Formula	Symmetry	Case	Method	Remark	Result
non-crystalline zirconium-carbon-nitrogen-hydrogen (22 at.% Zr, 55 at.% C, 16 at.% N and 7 at.% H, density 2.856 g/cm³)	-	-	ML-r²SCAN+rVV10	a learned potential made the glass	energy of formation from the elements -0.18 eV per atom
B3Se	P63/mcm	-	ML-r²SCAN+rVV10	-	isotropic average of the lattice thermal conductivity tensor at 300 K without isotopic disorder (phonon Boltzmann equation, r2SCAN meta-GGA) 110 W/m·K
junction between BaGeO₃ and Sr₀.₅Pb₀.₅HfO₃ on PbHfO₃(001)	-	-	an ML model of a dielectric-dependent hybrid+SOC	this method failed a lab check	conduction band offset (Sr₀.₅Pb₀.₅HfO₃ relative to BaGeO₃) 3.14 eV
PdTe(101̄0)/CuAlSe₂(101)	-	-	ML-r²SCAN+rVV10 with HSE06 band edges	this method failed a lab check	n-type SBH 1.47 eV
Y3Te3Ir2O12F11	C2/m	-	ML-r²SCAN+rVV10	-	bulk elastic modulus 74 GPa
Rh(111)–LaAlO₃(112̄0) (rhombohedral perovskite structure) interface	-	-	ML-r²SCAN+rVV10 with HSE06 band edges	-	n-type SBH 2.03 eV
crystalline PdRu/a-HfO₂	-	-	ML-r2SCAN meta-GGA	a learned potential made the glass	work of adhesion Wad for rigid separation 1.39 J m-2
ZrS₂ (zirconium sulfide)	P3̄m1, No. 164	substitutional Si impurity at the Zr site	ML-r²SCAN+rVV10 with HSE06 band edges	further charges may be stable	E(0/−) - E_VBM 1.83 eV
YPt2 on InAs(110)	-	-	ML-r²SCAN with HSE06 band edges	this method failed a lab check	n-type SBH -0.50 eV
non-crystalline Al-Hf-Si-W-O (cation ratio Al:Hf:Si:W = 37:29:22:12)	-	-	ML-r2SCAN meta-GGA	a learned potential made the glass	ε(0) 9.5
TaRh₃/AlGaSb₂(110) Schottky junction	-	-	ML-r²SCAN with HSE06 band edges	this method failed a lab check	n-type SBH 0.52 eV
ordered AgGaSe₀.₅S₁.₅	C2, No. 5	vacant Ag site	ML-r²SCAN with HSE06 band edges	further charges may be stable	E(0/−) - E_VBM 0.08 eV